Neural-network predictions for materials that may not exist:

## bilayer NaInI4O12
ML-r2SCAN+rVV10 results
remark: this method failed a lab check
work of separation: 0.756 J/m^2

## interface between Ta(110) and HfN(110)
ML-r2SCAN+rVV10 results
remark: this method failed a lab check
work of separation: 4.21 J/m^2

## TiSrGeO5 (#15)
ML-r2SCAN results
electron effective mass m*: 1.33 m0

## CdAg2GeSe4 (#82), gallium at the germanium position
ML-r2SCAN with HSE06 band edges results
remark: further charges may be stable
acceptor level (0/−) above E_v: 0.03 eV

## Sn4In3SbSe7 (#71)
ML-r2SCAN+rVV10 results
Drude plasma energy ħΩ_p: 2.95 eV

## LaN0.14O1.29 on an AlGaAs2 substrate
ML-r2SCAN with hybrid band edges results
remark: a learned potential made the glass; this method failed a lab check
conduction-band offset (La1O1.29N0.14 minus AlGaAs2): 0.95 eV

## cubic RaF2(111) contacted by orthorhombic TiGe2(001)
ML-r2SCAN+rVV10 with HSE06 band edges results
remark: this method failed a lab check
Φ_Bn: 2.12 eV

## C12H9N3O2S (#2)
ML-r2SCAN results
remark: without LO-TO splitting
maximum zone-center phonon frequency (no LO-TO splitting): 3215 cm^-1